# Learned estimates of DFT results for materials that may not exist

| compound | symmetry | case | theory | surface energy γ [J/m2] |
|---|---|---|---|---|
| Co3 Ni13 | No. 229 | (111)-oriented surface | ML-r²SCAN+rVV10 | 2.5 |
| Rb1 Si1 Te2 | No. 140 | (211)-oriented surface | ML-r²SCAN+rVV10 | 0.3 |
| AuSbTe4 | P-3m1 | (01-11) surface | ML-r²SCAN | 0.2 |
| Ca2 Cu1 F6 | No. 64 | (001)-oriented surface | ML-r²SCAN | 0.6 |